Neural-network predictions for known or invented materials.

Ta2MnFe3Si2 (P-4m2) was studied in ML-r2SCAN meta-GGA, where its shear modulus μ equals 137 GPa. Ba6AuN (P-31m) was studied in ML-r2SCAN meta-GGA, where its mean linear CTE at 300 K equals 18 10⁻⁶/K. Within ML-r2SCAN meta-GGA, the (01-12) face of YNi3As2 (P-3m1) is found to have a work function Φ of 4.1 eV. The (11-2) face of ZrTi2Sn3W9N18 (Cm) was studied in ML-RPBE, where its O adsorption energy (RPBE) equals -0.7 eV. a-(HfO2)0.72(TiO2)0.204(B2O3)0.075 was studied in ML-r2SCAN meta-GGA (remark: a learned potential made the glass), where its static k value equals 18. amorphous Cu35Zr27Al20Ta18 alloy was studied in ML-r2SCAN meta-GGA (remark: a learned potential made the glass; the modulus is about 15% above a fully relaxed glass's), where its modulus of elasticity equals 108 GPa. NaLiH4Se2I2 (Cm) was studied in ML-r2SCAN meta-GGA, where its predicted band gap equals 3.8 eV. Within ML-r2SCAN+rVV10, (B8H14S2)Br2 (P-1) is found to have a predicted band gap of 4.6 eV. The (112) face of In4YSe3 (I4/mmm) was studied in ML-r2SCAN+rVV10, where its work function Φ equals 3.9 eV. Within ML-r2SCAN+U and HSE06, CaNpVO6 (P21/c) is found to have a high-frequency dielectric constant of 4.0. Ba2SrPt9 (R-3m) was studied in ML-r2SCAN meta-GGA, where its formation energy from the elements equals -0.7 eV per atom. Dy deposited on ZnO(0001) was studied in ML-r2SCAN meta-GGA, where its γ_int equals -7.1 J/m^2.